Properties predicted by machine learning for known or invented materials.

Crystal  Functional  Remark  Energy of formation from the elements [eV/atom]
a-Hf12.3Si11.7Al5.8Zr4.5O65.7  ML-r2SCAN+rVV10  a learned potential made the glass  -3.3
amorphous Te72Co28 oxide  ML-r2SCAN+rVV10  a learned potential made the glass  -1.2
amorphous molybdenum-phosphorus (66 at.% Mo and 34 at.% P)  ML-r2SCAN  a learned potential made the glass  -0.2
a-Ti22.5Si7.8W2.3O67.4  ML-r2SCAN+rVV10  a learned potential made the glass  -3.1